ML-HSE06 with spin–orbit coupling predicts that the Ga0.25Al0.75As–tin heterointerface grown on GaAs(001) (remark: this method failed a lab check) has a band offset VBM(Al0.75Ga0.25As) − VBM(Sn) of -1.2 eV.

ML-DD-RSH-CAM gives Ca on V's site in Ca2Mn3V3O12 (space group C2/m) (remark: further charges may be stable) a donor level (+1/0) above Ev of 1.3 eV.

ML-r2SCAN gives the zirconium copper silver sulfide ZrCuAgS3 (space group Cmcm, No. 63) an effective hole mass of 0.6 m0.

ML-r²SCAN+rVV10 with HSE06 band edges gives the interface between aluminum(001) and lithium niobate-type lithium tantalate (10−10) an electron barrier height of 0.7 eV.

ML-r²SCAN+rVV10 predicts that Sr4Co3CuAs4Se3S9 (space group Pc, No. 7) has a bulk modulus of 47 GPa.

ML-HSE06 gives NaAg3Ge2O6 (space group C2/m, No. 12) a predicted electronic band gap of 1.9 eV.

ML-r²SCAN, quasi-harmonic to first order gives the calcium indium nitride CaIn3N4 (space group P-43m, No. 215) a r²SCAN orientation-averaged coefficient of linear thermal expansion at 300 K of 5 ppm/°C.

ML-r²SCAN+rVV10 with HSE06 band edges gives Ni(001) on Li3PO4(110) (lithiophosphate structure) an electron barrier height of 4.4 eV.